Estimated by a model fitted to DFT

## CoAl(110) on Si-ended CoSi(111) (FeSi structure)
estimated r²SCAN+rVV10 results
remark: this method has passed no lab check, and failed one on pairs that react
separation work: 3.74 J/m^2

## AgInSe<sub>2</sub> (101) (I-42d) with a Cu<sub>2</sub>GeTe<sub>3</sub> (010) (Imm2) overlayer
estimated r²SCAN+rVV10 results
remark: this method failed a lab check: work of separation
ideal work of separation (W<sub>sep</sub>): 0.34 J/m^2

## Na (111) (Im-3m) with a Ni<sub>3</sub>Sn<sub>4</sub> (001) (C2/m) overlayer
estimated r²SCAN+rVV10 results
ideal work of separation (W<sub>sep</sub>): 1.06 J/m^2

## SrHBr (001) (P4/nmm) with a Tm (0001) (P6<sub>3</sub>/mmc) overlayer
estimated r²SCAN+rVV10 results
remark: this method failed a lab check: work of separation
ideal work of separation (W<sub>sep</sub>): 0.68 J/m^2

## P-3m1 TiSe2(0001) on Fdd2 Ag2O3(010)
estimated r²SCAN+rVV10 results
remark: this method failed a lab check: work of separation
ideal work of separation (W<sub>sep</sub>): 0.79 J/m^2

## Im-3m Na(110) on P4/mmm FeNi(001)
estimated r²SCAN+rVV10 results
ideal work of separation (W<sub>sep</sub>): 1.21 J/m^2

## ThS<sub>2</sub> (100) (Pnma) with a Cr<sub>3</sub>Si (100) (Pm-3n) overlayer
estimated r²SCAN+rVV10 results
remark: this method failed a lab check: work of separation
ideal work of separation (W<sub>sep</sub>): 2.29 J/m^2

## CuInTe<sub>2</sub> (110) (I-42d) with a ScAuSn (110) (F-43m) overlayer
estimated r²SCAN+rVV10 results
ideal work of separation (W<sub>sep</sub>): 1.65 J/m^2

## Fe<sub>3</sub>Al<sub>2</sub>Si<sub>4</sub> (001) (Cmcm) with a Hf (0001) (P6<sub>3</sub>/mmc) overlayer
estimated r²SCAN+rVV10 results
ideal work of separation (W<sub>sep</sub>): 4.24 J/m^2

## SrMg<sub>2</sub>As<sub>2</sub> (10-11) (P-3m1) with a TaNi<sub>3</sub> (010) (Pmmn) overlayer
estimated r²SCAN+rVV10 results
remark: this method failed a lab check: work of separation
ideal work of separation (W<sub>sep</sub>): 2.1 J/m^2

## P63/mmc La(0001) on P63/m Si3N4(0001)
estimated r²SCAN+rVV10 results
remark: this method failed a lab check: work of separation
ideal work of separation (W<sub>sep</sub>): 3.49 J/m^2

## Y<sub>3</sub>Ge<sub>5</sub> (011) (Fdd2) with a ScAl<sub>3</sub> (100) (Pm-3m) overlayer
estimated r²SCAN+rVV10 results
ideal work of separation (W<sub>sep</sub>): 2.21 J/m^2